Estimates, from a fitted model

# ML-estimated Young's modulus [gigapascals]; ML-estimated thermal conductivity [W/mK]; ML-estimated melting point [K]; ML-estimated hardness [GPa]; ML-estimated Debye temperature [K]
GdAg2Ge2 104 25.8 1377 2.21 260
Ce2MgMnSi3 130 2.11 1585 6.4 340
Mo5PGa2 270 13.1 1871 9.2 400
Ni4Sb8.98Sn3.02 105 19.2 945 3.88 230
Ti0.88Nb0.12C 471 36.0 3146 30.9 890
Hf0.07Ti0.93 118 16.6 1784 2.45 360
La0.15Ho2.85NbO7 196 0.92 2341 8.8 430
SiSnZr2 174 22.8 2055 6.4 370
Cr0.8Ni0.2 246 8.0 1650 6.2 520
Nd2Fe10.8Cr6.2C0.71 170 3.88 1572 8.0 380
Ti4AlC3 326 33.7 2626 7.1 810
gallane (P2_13, cubic) 18.5 4.98 227 1.94 260
Ni4Sb7.64Ge4.36 116 23.0 881 5.1 270
Rh3N2 216 19.5 1443 9.5 390
C3NbNiTa 388 17.3 2288 17.5 580
Mn13Si21B2C2 273 7.0 1424 10.8 670
Mo0.95Ta0.05 331 121 2758 3.04 450
Li3Sr3Ni4O4 94 7.4 1322 4.10 340
Ti0.79Hf0.21N 446 44.6 3125 20.3 690
Rb3FeF6 38.7 1.50 1033 1.59 260
Co0.85Fe3.15N 166 11.1 1337 6.4 350
Ti0.3V0.7C 478 29.2 2907 35.1 940
Fe6S0.98Se0.02 168 11.6 1450 4.87 390
Nb5B2Si 374 36.4 2766 19.2 560